RbTiO2 (space group C2/m) | ML-r2SCAN+U | bulk modulus: 58 GPa